Estimates, from a fitted model

LaSeCl exhibits an ML-estimated bandgap of 3.05 electron volts.
CrPtO₄ exhibits an ML-estimated Young's modulus of 303 GPa.